Properties predicted by machine learning for possibly hypothetical materials (not calculations):

According to ML-r2SCAN meta-GGA, Co1 Ge2 Zr1 (space group No. 141) (remark: without LO-TO splitting) has a top zone-centre optical mode of 303 cm⁻¹.